{"formula": "Sb₂Se₃(100)/ZrCoBi(110)", "xc": "ML-r²SCAN+rVV10 with HSE06 band edges", "valence band offset ΔEv (positive if lower in ZrCoBi) [eV]": -0.35}
{"formula": "Li₂O(111)/B(101̄1)", "xc": "ML-r²SCAN+rVV10 with HSE06 band edges", "valence band offset ΔEv (positive if lower in B) [eV]": -3.46}
{"formula": "RuAl₂(111)/Si(110)", "xc": "ML-r²SCAN+rVV10 with HSE06 band edges", "valence band offset ΔEv (positive if lower in Si) [eV]": 0.80}
{"formula": "BeO(101̄0)/NaYS₂(0001)", "xc": "ML-r²SCAN+rVV10 with HSE06 band edges", "valence band offset ΔEv (positive if lower in NaYS₂) [eV]": -4.24}
{"formula": "MgBr₂(0001)/AgAlS₂(101)", "xc": "ML-r²SCAN+rVV10 with HSE06 band edges", "valence band offset ΔEv (positive if lower in AgAlS₂) [eV]": -1.49}
{"formula": "SnS(100)/SeO₂(100)", "xc": "ML-r²SCAN+rVV10 with HSE06 band edges", "valence band offset ΔEv (positive if lower in SeO₂) [eV]": 4.13}
{"formula": "SnF₃(100)/CaZrO₃(010)", "xc": "ML-r²SCAN+rVV10 with HSE06 band edges", "valence band offset ΔEv (positive if lower in CaZrO₃) [eV]": 0.73}
{"formula": "F-43m SiGe(110) on Cmc21 Gd3GaO6(110)", "xc": "ML-r²SCAN+rVV10 with HSE06 band edges", "remark": "4f levels left out", "valence band offset ΔEv (positive if lower in Gd₃GaO₆) [eV]": 3.47}
{"formula": "VFeSb(110)/Ba₂ZnBi₂(010)", "xc": "ML-r²SCAN+rVV10 with HSE06 band edges", "valence band offset ΔEv (positive if lower in Ba₂ZnBi₂) [eV]": -0.66}
{"formula": "I-42m Cu2HgSiTe4(001) on Pnnm In4Se3(010)", "xc": "ML-r²SCAN+rVV10 with HSE06 band edges", "valence band offset ΔEv (positive if lower in In₄Se₃) [eV]": 0.06}
{"formula": "Ibam SiS2(100) on P21212 As2SO6(001)", "xc": "ML-r²SCAN+rVV10 with HSE06 band edges", "valence band offset ΔEv (positive if lower in As₂SO₆) [eV]": 0.99}
{"formula": "P63/m Ba4Ta2O9(0001) on F-43m BeTe(100), fit 2", "xc": "ML-r²SCAN+rVV10 with HSE06 band edges", "valence band offset ΔEv (positive if lower in BeTe) [eV]": -1.67}